Surrogate-model predictions

Task: estimate the ML-r²SCAN result for migration of the N interstitial in CdTe in F-43m, #216 (zinc-blende, 1- charge state).
Answer: migration barrier 0.92 eV

Task: estimate the ML-estimated r²SCAN result for migration of the As interstitial in Al2O3 in R-3c, #167 (corundum, 1+ charge state).
Answer: migration barrier 2.17 eV